# ML estimates for materials that may not exist (not first-principles results)

[ML-r²SCAN+rVV10] monoclinic V4FeCo2Ge3Ir2 (#6), (210) surface, from the bulk band edges: ionization potential = 4.79 eV
[ML-r²SCAN+rVV10] melt-quenched amorphous Ag44As22Al20Se14 (remark: a learned potential made the glass): formation energy = -0.16 eV/atom